Approximate values from a learned model (not calculations).

With ML-r2SCAN+rVV10, we obtain for a (120) slab of SrAu<sub>3</sub>In<sub>3</sub> (Pmmn) a work function φ of 3.89 eV. With ML-r2SCAN, we obtain for Na5AuO4 (C2/m) an ε<sub>∞</sub> (r2SCAN) of 3.26. Calculations on HfTi<sub>22</sub>N<sub>23</sub> (C2/m) with ML-r2SCAN yield an estimated energy band gap of 0.00 eV. Calculations on a (51-2) slab of Ag<sub>2</sub>Hg<sub>3</sub>Br<sub>8</sub> (C2/m) with ML-r2SCAN yield a surface energy γ of 0.09 J m-2. With ML-r2SCAN, we obtain for a neutral missing hafnium atom in MgHf<sub>3</sub>N<sub>4</sub> (Pm-3m) (at the Hf-rich extreme) a formation enthalpy of 2.79 eV. Calculations on LuNbO<sub>3</sub> (P1) with ML-r2SCAN yield an effective mass of a hole (m*<sub>h</sub>) of 1.41 m_0. Calculations on Ca<sub>2</sub>Zr<sub>2</sub>Ga<sub>2</sub>W<sub>12</sub>C<sub>15</sub> (I-4) with ML-PBEsol yield an estimated energy band gap of 0.00 eV. With ML-r2SCAN+rVV10 with HSE06 band edges, we obtain for the HfS<sub>2</sub>(0001) (P-3m1)/InP(110) (F-43m) interface a valence band offset (film relative to the substrate) of -1.13 eV. With ML-r2SCAN, we obtain for Y2ZrScIn (Pmma) a shear modulus μ of 33.7 GPa. Calculations on I-42d AgGaS2(101) on Fm-3m Na2S(111) with ML-r2SCAN+rVV10 with HSE06 band edges yield a valence band offset (film relative to the substrate) of 0.25 eV. With ML-r2SCAN+rVV10 with HSE06 band edges, we obtain for the YPtSb(110) (F-43m)/RbNdS<sub>2</sub>(10-11) (R-3m) interface, fit 3 (remark: 4f levels left out) a valence band offset (film relative to the substrate) of 2.75 eV. With ML-r2SCAN+rVV10, we obtain for CuP<sub>10</sub>O<sub>4</sub>H<sub>4</sub>S<sub>4</sub>Cl<sub>2</sub> (P-1) (remark: without LO-TO splitting) a maximum zone-center phonon frequency (no LO-TO splitting) of 2366 cm^-1. Calculations on W<sub>3</sub>Mg<sub>2</sub>PtGa<sub>3</sub> (P-6m2) with ML-r2SCAN yield a bulk modulus B<sub>0</sub> of 162 GPa. Calculations on a neutral missing arsenic atom in ordered Ti<sub>0.8</sub>Zr<sub>0.2</sub>As (I4/m) (at the As-rich extreme) with ML-r2SCAN+rVV10 yield a formation enthalpy of 3.33 eV. With ML-r2SCAN, we obtain for a dilute solid solution of titanium in platinum (Pt) an enthalpy of dissolution of the solute from its elemental form of -4.15 eV. With ML-r2SCAN+rVV10, we obtain for the NbB<sub>2</sub>(10-11) (P6/mmm)/NbAs<sub>2</sub>(20-1) (C2/m) interface (remark: this method failed a lab check) a work of separation of 2.04 J m-2.